Approximate values from a learned model for materials that may not exist:

R-3m Bi2Se3(0001) on Cmc21 BaZnF4(010) by ML-r²SCAN+rVV10 with HSE06 band edges => valence offset (film less substrate) 3.22 eV
cubic Fr2RbAlCl6 (Fm-3m) by ML-r²SCAN+rVV10 => mean electron mass 0.39 electron masses
MgInNi4Ge2 (P63/mmc) by ML-PBEsol => resistivity at 300 K 8.4 μΩ cm
trigonal Hf2ScRu3 (P-3m1) by ML-OFR2 => estimated band gap 0.00 eV
triclinic Ba2CoCu3Sn2S6O2 (P1), Sn on the Cu site, in the growth limit that most favours this defect by ML-r²SCAN with HSE06 band edges (remark: further charges may be stable) => formation energy with Fermi level in mid gap 1.75 eV
interface between Os(0001) and α-cristobalite-structured SiO2(111) by ML-r²SCAN+rVV10 with HSE06 band edges => electron barrier 4.95 eV
a-Si-Zr-O-N (cation ratio Si:Zr = 83:17, N/(N+O) = 0.52) by ML-r2SCAN (remark: a learned potential made the glass) => static dielectric constant 8.8
Rb3OI (P21/c), La on Rb's site by ML-DD-RSH-CAM (remark: further charges may be stable) => transition level above valence band (+1/0) 3.52 eV
a-Sb–Te–Se (7 at.% Sb, 67 at.% Te and 26 at.% Se) by ML-r²SCAN with HSE06's shift (remark: a learned potential made the glass; this method failed a lab check) => estimated Tauc gap 0.57 eV
amorphous Si70Cu26La4 oxide by ML-r2SCAN (remark: a learned potential made the glass) => static dielectric constant 5.69
Cs2CdSn (Cmcm) by ML-r2SCAN => estimated band gap 0.49 eV
Sr3Nb6Re10Os5N6 (P4/mbm), (100) surface by an ML model of the study of adsorption in HSE06+D4 (starting from r²SCAN's structures) => adsorption energy of H by HSE06+D4 -1.12 eV
MgBeO2 (I-42d), interstitial N by an ML model of the study of a defect (r²SCAN, against HSE06's band edges) (remark: further charges may be stable) => defect's formation energy in mid-gap, under the growth that favours it 6.10 eV
BaGa2Ge2 (P-3m1) by ML-r2SCAN => plasma frequency 2.46 eV
a-Zr–Si–B (12 at.% Zr, 27 at.% Si and 61 at.% B) by ML-r2SCAN (remark: a learned potential made the glass; the modulus is about 15% above a fully relaxed glass's) => Young's modulus 159 GPa
rhombohedral V2PS2 (R-3m) by ML-HSE06 => estimated band gap 0.00 eV